Throughout this document, values are a machine-learned model's estimates of what the named functional would produce, not calculations or measurements. Some random noise has been added.

In the ML-HSE06 description of the 1NN complex of Ag at a site normally held by Ge with Ni on the Si sublattice in SiGe, ordered as zinc blende (the real alloy is random), the pair binding energy (neutral charge states, negative if unbound) is about 0.3 eV.
We report the ML-r2SCAN interface segregation energy (referenced to the dopant inside the semiconductor, negative if the best interface site attracts it) for a single Ti interstitial at the plane of contact between ErSb and Si(110) (remark: an idealized interface) as -1.60 eV.
For Cu(111) on Hf-ended aluminium diboride-type HfB2(0001) with B impurities at 7.8e14 cm⁻² between them (remark: not checked against measurements), ML-r2SCAN gives the separation energy per unit area (after relaxation, impurity kept on the side that minimizes the energy) as about 3.61 J/m2.
Modelling the ZrSi/Ge(110) heterointerface hosting interstitial Cr (remark: an idealized interface) with ML-r2SCAN, one finds that the dopant segregation energy (best interface site relative to the semiconductor interior, negative if the interface is preferred) is -2.8 eV.
Within ML-HSE06, the pair binding energy for monolayer MoTe2 with substitutional As on the Mo site sitting right next to a single Ni adatom (remark: all defects neutral) comes to 2.5 eV.
With exchange and correlation described by ML-HSE06, the binding energy (energy released when two neutral defects form a neutral pair) for one Fe atom in an interstitial position with O substituting for As as its nearest neighbour in BAs is about 2.1 eV.
When the N_i defect and one Se atom in place of a host Ge atom side by side in SiGe is treated with ML-HSE06, the binding energy (neutral pair relative to its separate neutral parts, positive if bound) is about 1.37 eV.
With exchange and correlation described by ML-r2SCAN, the segregation energy (negative when the best interface site is more stable than a site inside the semiconductor) for one Al atom in an interstitial position at the interface between amorphous Y0.8Ta0.2O1.7 and SiGe3(001) (remark: an idealized interface; a learned potential made the glass) is about -4.4 eV.
The ML-HSE06 prediction for the association energy (energy released on pairing, with all species neutral) of Zr at a site normally held by Si paired with S at an interstitial site at nearest-neighbour distance in SiGe, ordered as zinc blende (the real alloy is random) is about 2.1 eV.
The short answer is that the ML-r2SCAN+rVV10 relaxed work of separation (impurity left on the energetically preferred surface) for Nb(110) on PtCoO2(01-12) (delafossite structure) with H impurities at 2.2e14 cm⁻² trapped beneath the film (remark: this method has passed no lab check, and failed one on pairs that react) is 3.6 J/m².
Going by ML-HSE06, the binding energy for a pair of adjacent defects in SiGe, ordered as zinc blende (the real alloy is random) comprising Y occupying one Ge site and a single vanadium interstitial (remark: all defects neutral) should be 1.54 eV.
We report the ML-r2SCAN+rVV10 work of separation (relaxed separated slabs minus the joined interface, per unit area, with the impurity on its preferred side) for Al(111) in contact with YB6(111) (calcium hexaboride structure) across an interface containing 9.2 F atoms per square nanometre (remark: this method has passed no lab check, and failed one on pairs that react) as about 0.70 J/m2.
According to ML-HSE06, the defect-pair binding energy (all species neutral, positive for attraction) for a complex of an empty O lattice site and Te at a site normally held by O at nearest-neighbour separation in orthorhombic Si2N2O equals about -0.1 eV.
If ML-r2SCAN is used for the Au_i defect at the boundary between SiGe(001) and a film of amorphous Ti0.8Si0.2O2 (remark: an idealized interface; a learned potential made the glass), the resulting segregation energy (dopant energy at the best interface site minus that inside the semiconductor) is -1.2 eV.
For reference, the ML-r2SCAN relaxed work of separation (cost per unit area of detaching the film, with the impurity on the more favourable face) for the Al3Sc(111)/rhombohedral oxyfluoride-type YOF(0001) interface after the addition of 8.1 atoms of B per square nanometre (remark: not checked against measurements) is 0.6 J/m2.
Within the ML-r2SCAN approximation, the interface segregation energy (referenced to the dopant inside the semiconductor, negative if the best interface site attracts it) for one S atom in an interstitial position at the Ge(110) face beneath a layer of Mo3Ge (remark: an idealized interface) takes the value -1.8 eV.
The ML-HSE06 binding energy (drop in energy from two distant neutral defects to one neutral pair) for substitutional C paired with Sr occupying one Ge site at nearest-neighbour distance in germanium is about 0.83 eV.
Q: What is the ML-r2SCAN segregation energy (dopant energy at the best interface site minus that inside the semiconductor) for a single Cr interstitial at the Si(110) face beneath a layer of LaSn3 (remark: an idealized interface)? A: -2.0 eV.
